(10-10)-oriented Be3TeO6 surface (space group R-3, #148) | ML-DFT-r2SCAN | ionisation energy 7.41 eV
(100)-oriented BaSc2PdO5 surface (space group P4/mbm, #127) | ML-DFT-r2SCAN | ionisation energy 3.68 eV
SiO2 (space group P3121), (01-11) surface | ML-DFT-r2SCAN | ionisation energy 8.26 eV
(100)-oriented SnInSe surface (space group C2/m, #12) | ML-r2SCAN+rVV10 | ionisation energy 4.82 eV
C10H22Cl2CuN2 (space group C2), (100) surface | ML-r2SCAN+rVV10 | ionisation energy 4.81 eV
(101)-oriented Mg2HfTi2S8 surface (space group C2/m, #12) | ML-r2SCAN+rVV10 | ionisation energy 6.36 eV
(100)-oriented SrAg2GeSe4 surface (space group I-42m, #121) | ML-r2SCAN+rVV10 | ionisation energy 5.27 eV
(010)-oriented LiInS2 surface (space group Pca21, #29) | ML-DFT-r2SCAN | ionisation energy 6.58 eV